Within ML-r2SCAN+rVV10, Y8Ti4Ge4Te12Se (P1) is found to have an estimated band gap of 0.00 eV.
Within ML-r2SCAN, PdTeSe (C2/m) is found to have an estimated band gap of 0.00 eV.
Within ML-r2SCAN, La3O3Te2 (Pnma) is found to have an estimated band gap of 0.00 eV.
Within ML-r2SCAN+rVV10, Y5AlBi2 (Pbam) is found to have an estimated band gap of 0.00 eV.